Estimates for ideal, clean interfaces

Pb(111) on MoO2(−101) (tugarinovite structure); ML-r2SCAN+rVV10 (remark: this method has passed no lab check, and failed one on pairs that react); reversible work per unit area to separate the interface into two free surfaces 0.57 J m-2